Properties predicted by machine learning for materials that may not exist

Calculations on Sr5GdYAl(BO3)6 (space group P1) with ML-r2SCAN yield a shear modulus of elasticity of 41.6 GPa.
With ML-r²SCAN+rVV10, we obtain for La15 Sc1 Se18 Y2 (space group C2/m) a ΔEf of -2.21 eV atom⁻¹.
With ML-r²SCAN+D3, we obtain for non-crystalline Si₀.₄₂Sb₀.₂S₀.₃₈ (remark: a learned potential made the glass) a predicted band gap (tail states excluded) of 1.62 eV.
With ML-r²SCAN+rVV10, we obtain for B2 Ba1 O6 Zr1 (space group R3̄c) a ΔEf of -3.23 eV atom⁻¹.
Calculations on Ti3Pt on ZnS(001) with ML-r2SCAN yield an interfacial energy γ of -0.16 J/m².
Calculations on BaHBr(001) [P4/nmm]/GaAs(110) [F4̄3m] with ML-r²SCAN+rVV10 with HSE06 band edges yield a VBM of the film relative to the substrate of -1.29 eV.
Calculations on Sc18Bi7C6S5 (space group P-6m2) with ML-HSE06 yield a predicted electronic band gap of 0.00 eV.
With ML-r2SCAN, we obtain for In2 Sn5 Sr4 (space group P2/m) a predicted electronic band gap of 0.00 eV.
Calculations on a vacancy on the copper sublattice (V_Cu) in Cu1 Sc1 Se1 Te1 (space group Cc) with ML-DD-RSH-CAM (remark: further charges may be stable) yield a (1-/0) level relative to the valence band maximum of 0.02 eV.
Calculations on CaAg(SeO4)2 (space group C2/m) with ML-r2SCAN yield a mh of 4.1 mₑ.
Calculations on the (112) surface of BeSiAs2 (space group P-4m2) with ML-r2SCAN yield a VBM depth below vacuum of 5.37 eV.
Calculations on the Pt₃Si(101̄) [C2/m]/Mg₂NF(001) [I4₁/amd] interface with ML-r²SCAN+rVV10 with HSE06 band edges (remark: this method failed a lab check) yield an electron Schottky barrier of 1.97 eV.